Calculated results with some random noise added

## α-Ge, Sn at a site normally held by Ge with the H_i defect as its nearest neighbour
approximate HSE06 results
Fermi-level-dependent binding energy at mid-gap: 0.16 eV

## bulk 2H-MoS2, W_Mo-V_S pair
approximate HSE06 results
neutral binding energy: -0.35 eV

## α-quartz SiO2, As_Si-F_O pair
approximate HSE06 results
binding energy (positive if they attract) (Fermi level at the conduction band's bottom): 0.36 eV

## zinc-blende GaAs, nearest-neighbor pair of In replacing a Ga atom and a B_Ga substitution
approximate HSE06 results
binding energy, neutral complex from neutral partners: 0.09 eV

## HfZrO4 (Pc), complex of a magnesium atom occupying a hafnium site and a Ta_Hf substitution, an ordered alloy
approximate HSE06 results
binding energy (positive if they attract) (Mg_Hf(-2) + Ta_Hf(0) → Mg_Hf–Ta_Hf(-2)): 0.18 eV

## fluorite CaF2, nearest-neighbor pair of O on the F site and La on the Ca site
approximate HSE06 results
stabilization energy of the pair in La_Ca(+1) + O_F(0) → La_Ca–O_F(+1): 0.02 eV

## silicon, Ga on Si's site next to Sb on Si's site
approximate HSE06 results
pair binding energy at total charge 0: 0.89 eV

## wurtzite AlN, nearest-neighbor pair of C in place of one N atom and C in place of one N atom
approximate HSE06 results
binding energy for C_N(-1) + C_N(0) → C_N–C_N(-1): 0.36 eV

## wurtzite ZnO, interstitial H beside a Na atom occupying a Zn site
approximate HSE06 results
remark: a level of Na_Zn may be missing
binding energy with pair and constituents neutral: 3.19 eV

## monoclinic ZrO2 (P21/c), complex of La at a Zr site and La in place of one Zr atom
approximate HSE06 results
remark: the host may rearrange around La_Zr–La_Zr(+2); the host may rearrange around La_Zr(+1)
binding energy (attraction positive) for La_Zr(+1) + La_Zr(+1) → La_Zr–La_Zr(+2): 0.54 eV

## crystalline InGaZnO4, with Ga and Zn ordered in rows, N at a site normally held by O and a vacancy on the Zn sublattice side by side
approximate HSE06 results
remark: N_O–v_Zn(+3) can rearrange into a lower defect; the host may rearrange around N_O–v_Zn(+3); N_O–v_Zn can rearrange into a lower defect; N_O(+4) may not be converged
complex binding energy, N_O(+4) + v_Zn(-1) → N_O–v_Zn(+3): 5.37 eV

## monoclinic Ga2O3, Fe on Ga's site next to Mg on Ga's site
approximate HSE06 results
binding energy (positive if they attract) (Fe_Ga(+1) + Mg_Ga(0) → Fe_Ga–Mg_Ga(+1)): 0.53 eV